According to ML-r²SCAN + SOC, KAlBr4 (P2_1/c) has a valence-band spin-splitting coefficient α of 0.0000 eV Å.
According to ML-r²SCAN + SOC, Dy10H10N2S6Zn (I-42m) has a valence-band spin-splitting coefficient α of 0.1138 eV Å.
According to ML-r²SCAN + SOC, Be2Si2As3P (C2) has a valence-band spin-splitting coefficient α of 0.1579 eV Å.
At the ML-r²SCAN + SOC level, Rb3TlCl6 (P21/c) shows a valence-band spin-splitting coefficient α of 0.0000 eV Å.
At the ML-r²SCAN + SOC level, C9H8N2S5 (P-1) shows a valence-band spin-splitting coefficient α of 0.0000 eV Å.
At the ML-r²SCAN + SOC level, BiLuO3 (R-3c) shows a valence-band spin-splitting coefficient α of 0.0000 eV Å.
According to ML-r²SCAN + SOC, Cs2Rb2Nb2O7 (C2/m) has a valence-band spin-splitting coefficient α of 0.0000 eV Å.
According to ML-r²SCAN + SOC, FrCs3Cl4 (Cmmm) has a valence-band spin-splitting coefficient α of 0.0000 eV Å.
At the ML-r²SCAN + SOC level, Hg2GeTe4 (I-42m) shows a valence-band spin-splitting coefficient α of 0.2550 eV Å.
At the ML-r²SCAN + SOC level, AgNbO3 (Fd-3m) shows a valence-band spin-splitting coefficient α of 0.0000 eV Å.
According to ML-r²SCAN + SOC, SnCl4 (P2_1/c) has a valence-band spin-splitting coefficient α of 0.0000 eV Å.
At the ML-r²SCAN + SOC level, K5Ag5Se2S3O20 (P-3m1) shows a valence-band spin-splitting coefficient α of 0.0000 eV Å.
At the ML-r²SCAN + SOC level, In2SnO5 (Cc) shows a valence-band spin-splitting coefficient α of 0.0562 eV Å.
At the ML-r²SCAN + SOC level, Sr9LaScTi3Te3O15 (P-1) shows a valence-band spin-splitting coefficient α of 0.0000 eV Å.
At the ML-r²SCAN + SOC level, KLi2PS4 (I-42m) shows a valence-band spin-splitting coefficient α of 0.0808 eV Å.
At the ML-r²SCAN + SOC level, ZnNa6F8 (R-3) shows a valence-band spin-splitting coefficient α of 0.0000 eV Å.